Machine-learning estimates, not calculations

We ran surrogate r2SCAN on N interstitial migration in calcium fluoride (Fm-3m, cubic) (fluorite-type, q = -3) and found that its migration barrier is 1.33 eV.
When Au interstitial migration in beryllium oxide (P6₃mc, hexagonal) (wurtzite, q = 0) is calculated with ML-predicted r2SCAN, the migration barrier is 0.87 eV.
We ran surrogate HSE06 on Cl interstitial migration in silicon (q = -1) and found that its migration barrier is 1.17 eV.
We ran ML-predicted r2SCAN on Cu migration by the interstitial mechanism in HfO2 (Pca21) (polar orthorhombic, charge -1) and found that its migration barrier is 1.12 eV.
We ran estimated r2SCAN on Br interstitial migration in lithium tantalate (R3c, rhombohedral) (rhombohedral, q = +1) and found that its migration barrier is 1.03 eV.
When C interstitial migration in silica (P3₂21, trigonal) (α-quartz, q = -2) is calculated with surrogate r2SCAN, the migration barrier is 2.16 eV.
We ran surrogate HSE06 on W interstitial migration in silicon carbide (F-43m, cubic) (3C, q = 0) and found that its migration barrier is 2.26 eV.
When Zr interstitial migration in lanthanum oxide (P-3m1, trigonal) (hexagonal, q = 0) is calculated with surrogate r2SCAN, the migration barrier is 1.1 eV.
When B migration by the vacancy mechanism in Ta (Im-3m) (bcc, on Ta's site, paired with a vacancy of Ta) is calculated with surrogate r2SCAN, the migration barrier is 1.23 eV.
When Co migration by the interstitial mechanism in Al2O3 (R-3c) (corundum, charge 0) is calculated with surrogate HSE06, the migration barrier is 1.72 eV.
When vanadium migration by the interstitial mechanism in ZrO2 (P42/nmc) (tetragonal, charge +5) is calculated with ML-estimated HSE06, the migration barrier is 2.5 eV.
We ran ML-estimated r2SCAN on Si interstitial migration in gallium phosphide (q = +2) and found that its migration barrier is 1.34 eV.